| formula | functional | remark | valence band discontinuity ΔE$_v$ (positive if higher in the first layer) [eV] |
|---|---|---|---|
| LaScO$_3$/SrSnO$_3$ interface on a (001) LaInO$_3$ substrate | an ML model of a dielectric-dependent hybrid + SOC | this method failed a lab check | 0.55 |
| K0.5Ag0.5Ta0.75Nb0.25O3/SrSnO3 on LaSc0.75In0.25O3(001) | an ML model of a dielectric-dependent hybrid + SOC | this method failed a lab check | 0.79 |
| AgNbO$_3$/Sr$_{0.5}$Ca$_{0.5}$Zr$_{0.5}$Hf$_{0.5}$O$_3$ interface on a (001) SrTiO$_3$ substrate | an ML model of a dielectric-dependent hybrid + SOC | this method failed a lab check | 1.30 |
| LaInO$_3$/AgTaO$_3$ interface on a (001) NaTa$_{0.25}$Nb$_{0.75}$O$_3$ substrate | an ML model of a dielectric-dependent hybrid + SOC | this method failed a lab check | -0.36 |